Estimates, from a fitted model

Furthermore, CsBi exhibits an ML-estimated Debye temperature θ_D of 150 K.

Furthermore, Mo4Ga20Si exhibits an ML-estimated Debye temperature θ_D of 200 K.

Furthermore, Sm2Ni5Co3 exhibits an ML-estimated Debye temperature θ_D of 280 K.

Furthermore, Ru0.8Re0.2 exhibits an ML-estimated Debye temperature θ_D of 560 K.